Surrogate-model predictions

film of cubic RbCl (110) on cubic AlAs (110) by ML-estimated r²SCAN+rVV10 → work of separation 0.34 J/m²
Pnma Ni2Ge(100) on Pm-3m CoAl(110) by ML-estimated r²SCAN+rVV10 → work of separation 3.34 J/m²